Estimates, from a fitted model

# ML-estimated maximum zone-centre phonon frequency [cm⁻¹]; ML-estimated energy of formation [eV/atom]; ML-estimated linear thermal expansion coefficient [10⁻⁶ K⁻¹]
In0.37Ga0.63As = 262 -0.36 6.1
KCuSi2 = 587 0.03 21.4
TbHBr2 = 947 -1.78 22.6
SrZrW3O12 = 1023 -2.68 1.3
Zn0.5CrCu0.5FeO4 = 697 -1.88 7.8
Fe2W3O8 = 778 -1.85 6.4
Sr2MgMn6TeO27 = 996 -1.55 13.6
TlCl3 = 330 -0.82 32.5
Na2Eu2ZrF10 = 472 -3.89 18.8
SmGa3(YO3)4 (R32, no. 155) = 720 -3.32 7.8
YbBrS = 292 -2.17 17.4
NiAs2H12 = 2598 0.11 26.8
Sn2Sb2Se5 = 202 -0.37 16.3
Sc2GeO4 (Fd-3m, no. 227) = 679 -3.17 8.4
CaZn2As1.9N0.1 (P-3m1, no. 164) = 291 -0.71 14.7
CeSn (Pnma, no. 62) = 156 -0.82 14.0
Na2PtF6 = 616 -2.27 28.5
TiAs0.5N0.5 (Fm-3m, no. 225) = 535 -1.31 10.3
CaPt3 = 206 -0.68 11.3
NdBr = 137 -1.60 20.3
La2Sn2WO8 = 817 -2.65 9.9
PdBr = 239 -0.36 25.9
Li3C2F5 = 1251 -2.29 34.4
Tl2PdCl6 = 357 -0.85 29.6